Surrogate-model predictions

formula & symmetry & case & functional & remark & thermodynamic +2/+1 level above the valence band [eV] \\
\hline
monoclinic HfO2 & P21/c & Be_Hf-F_O pair & ML-estimated HSE06 & shallow levels aren't counted & 0.44 \\